- orthorhombic CaSnO3(001) with a SrSiO3(100) overlayer: ML-r²SCAN+rVV10 with HSE06 band edges valence-band offset (SrSiO3 minus CaSnO3) -0.4 eV
- NaN3(01-12) with a MgF2(100) overlayer: ML-r²SCAN+rVV10 with HSE06 band edges valence-band offset (MgF2 minus NaN3) -3.9 eV
- Cu2HgSiS4(010) with a MgAl2O4(110) overlayer: ML-r²SCAN+rVV10 with HSE06 band edges valence-band offset (MgAl2O4 minus Cu2HgSiS4) -2.5 eV
- ThOTe(001) with a LaFeO3(100) overlayer: ML-r²SCAN+rVV10 with HSE06 band edges valence-band offset (LaFeO3 minus ThOTe) -1.5 eV
- Fdd2 TiP2S6(110) on R-3c Al2O3(01-12): ML-r²SCAN+rVV10 with HSE06 band edges valence-band offset (TiP2S6 minus Al2O3) 1.7 eV
- Ge3N4(10-10) with a SrS2(112) overlayer: ML-r²SCAN+rVV10 with HSE06 band edges valence-band offset (SrS2 minus Ge3N4) 1.3 eV
- Fm-3m K2Pt(111) on F-43m YPtSb(110): ML-r²SCAN+rVV10 with HSE06 band edges valence-band offset (K2Pt minus YPtSb) -1.9 eV
- AlInP2(100) [zincblende (110)] with a Mg3Sb2(0001) overlayer: ML-r²SCAN+rVV10 with HSE06 band edges valence-band offset (Mg3Sb2 minus AlInP2) 0.8 eV
- TiCoSb(110) with a KBr(100) overlayer, coincidence cell 3: ML-r²SCAN+rVV10 with HSE06 band edges valence-band offset (KBr minus TiCoSb) -4.0 eV
- I41/amd In2S3(001) on I41/a CaWO4(001): ML-r²SCAN+rVV10 with HSE06 band edges valence-band offset (In2S3 minus CaWO4) 2.4 eV
- YCuS2(100) with a HgCdO2(100) overlayer: ML-r²SCAN+rVV10 with HSE06 band edges valence-band offset (HgCdO2 minus YCuS2) -1.1 eV
- Fm-3m PbSe(110) on P63/mmc WSe2(0001): ML-r²SCAN+rVV10 with HSE06 band edges valence-band offset (PbSe minus WSe2) 0.4 eV
- P212121 BaGeO3(001) on Pnna GeAsSe(001): ML-r²SCAN+rVV10 with HSE06 band edges valence-band offset (BaGeO3 minus GeAsSe) -0.9 eV
- Fm-3m Li2Te(111) on P42/mnm TiO2(110): ML-r²SCAN+rVV10 with HSE06 band edges valence-band offset (Li2Te minus TiO2) 2.7 eV
- BaSnO3(100) with a HgCdO2(100) overlayer: ML-r²SCAN+rVV10 with HSE06 band edges valence-band offset (HgCdO2 minus BaSnO3) 0.6 eV
- Ca3BiN(100) with a SrBiO3(011) overlayer: ML-r²SCAN+rVV10 with HSE06 band edges valence-band offset (SrBiO3 minus Ca3BiN) -1.5 eV
- ZnSe(111)B with a BiOBr(001) overlayer, coincidence cell 3: ML-r²SCAN+rVV10 with HSE06 band edges valence-band offset (BiOBr minus ZnSe) -2.6 eV
- ZnSe(100) with an OsP2(101) overlayer: ML-r²SCAN+rVV10 with HSE06 band edges valence-band offset (OsP2 minus ZnSe) 0.6 eV
- Fm-3m CaS(100) on I-4 Cu2ZnSnS4(001), fit 3: ML-r²SCAN+rVV10 with HSE06 band edges valence-band offset (CaS minus Cu2ZnSnS4) -1.1 eV
- NiTiO3(0001) with a TaVO5(101) overlayer: ML-r²SCAN+rVV10 with HSE06 band edges valence-band offset (TaVO5 minus NiTiO3) -1.7 eV
- hexagonal MoTe2(0001) with a BaSiO3(001) overlayer, coincidence cell 2: ML-r²SCAN+rVV10 with HSE06 band edges valence-band offset (BaSiO3 minus MoTe2) -1.6 eV
- Pm-3m BaZrO3(100) on Pnma Bi2S3(100): ML-r²SCAN+rVV10 with HSE06 band edges valence-band offset (BaZrO3 minus Bi2S3) -0.9 eV
- Sr2ZnN2(001) with a NaYS2(10-11) overlayer: ML-r²SCAN+rVV10 with HSE06 band edges valence-band offset (NaYS2 minus Sr2ZnN2) -2.3 eV
- GeO2(01-11) [P3_221] with a monoclinic Al2O3(100) overlayer: ML-r²SCAN+rVV10 with HSE06 band edges valence-band offset (Al2O3 minus GeO2) 0.7 eV
- SrF2(110) with a ZrSe3(001) overlayer: ML-r²SCAN+rVV10 with HSE06 band edges valence-band offset (ZrSe3 minus SrF2) 2.8 eV
- CuGaO2(01-12) with a PbZrO3(001) overlayer: ML-r²SCAN+rVV10 with HSE06 band edges valence-band offset (PbZrO3 minus CuGaO2) -1.4 eV
- AlInAs2(001) [zincblende (100)] with a tetragonal PbTiO3(100) overlayer: ML-r²SCAN+rVV10 with HSE06 band edges valence-band offset (PbTiO3 minus AlInAs2) -1.4 eV
- Cu2O(110) with a Tl2PtCl6(111) overlayer: ML-r²SCAN+rVV10 with HSE06 band edges valence-band offset (Tl2PtCl6 minus Cu2O) -1.4 eV
- CuGaS2(101) with a monoclinic Al2O3(100) overlayer: ML-r²SCAN+rVV10 with HSE06 band edges valence-band offset (Al2O3 minus CuGaS2) -2.5 eV
- BaSnO3(100) with an Y2SiO5(10-1) overlayer: ML-r²SCAN+rVV10 with HSE06 band edges valence-band offset (Y2SiO5 minus BaSnO3) -0.2 eV
- CuBr(100) with a TaVO5(101) overlayer: ML-r²SCAN+rVV10 with HSE06 band edges valence-band offset (TaVO5 minus CuBr) -3.0 eV
- cubic ZnS(110) with a B(11-20) overlayer: ML-r²SCAN+rVV10 with HSE06 band edges valence-band offset (B minus ZnS) 2.2 eV